Rough figures, taken from calculations and perturbed at random.

The (0/1-) defect level below the bottom of the conduction band that approximate HSE06 assigns to the (As_N + Be_Ga) complex in alpha-GaN (remark: As_N–Be_Ga can rearrange into a lower defect) is about 1.9 eV.
The (0/2-) defect level below the bottom of the conduction band that approximate HSE06 assigns to the (In_Sn + K_Sn) complex in α-SnO is about 0.38 eV.
Method: approximate HSE06; property: partition energy ΔE_part (Si0.5Ge0.5 − Si); structure: S in place of Ge or Si at the interface of Si0.5Ge0.5 on Si(110) (1.19×10¹⁴ per cm²) (remark: the alloy is an ordered stand-in); value: -0.1 eV.
Approximate r2SCAN puts the energy of the highest saddle point for an impurity jump for Zn-vacancy-assisted migration of Zn-site Ga in wurtzite ZnO (P6_3mc, No. 186, q = -1) at 1.59 eV.
Method: approximate r2SCAN; property: formation energy of a vacancy; structure: W-vacancy-assisted migration of W-site Pd in bcc W (Im-3m, No. 229); value: 3.30 eV.
Turning to the (Cd_In + N_P) complex in zinc blende InP, the approximate HSE06 E_bind (isolated defects minus complex) for neutral defects amounts to about 0.31 eV.
In approximate r2SCAN+rVV10, the ideal work of separation associated with P42/mnm GeO2(110) on P-4m2 AlInAs2(100) [zincblende (110)] is 1.13 J/m².
The table lists the approximate HSE06 migration energy (E_m) for three-dimensional transport for migration of the Si interstitial in zinc blende BAs (F-43m, No. 216, q = +2) (remark: In r2SCAN a form with the displaced host atom further from the guest, or the host further rearranged, lies up to 0.8 eV below the lowest compact form) as 1.6 eV.
For C migration by the vacancy mechanism in TaN (P-6m2, WC-type, on N's site, paired with a vacancy of N), the approximate r2SCAN energy of the highest saddle point for an impurity jump is 4.0 eV.
For migration of the C interstitial in anatase TiO2 (I4_1/amd, No. 141, q = +4), we find the approximate r2SCAN migration energy (E_m) for three-dimensional transport to be 0.87 eV.
The approximate r2SCAN number for the energy of the highest saddle point for an impurity jump of La-vacancy-assisted migration of La-site Be in hexagonal La2O3 (P-3m1, No. 164, q = -4) (remark: The guest and the vacancy have formal charges of one sign, so they may repel, and be kept together only by the definition) is about 0.48 eV.
In approximate r2SCAN, the segregation energy E_seg from the GaAs interior associated with Cu as an interstitial at the interface of In0.5Ga0.5P on GaAs(001) (1.56×10¹⁴ per cm²) is -0.23 eV.
